ML-r2SCAN and r2SCAN+rVV10 predicts that the zinc aluminum selenide Zn3Al2Se6 (No. 11) has a static permittivity of 8.6.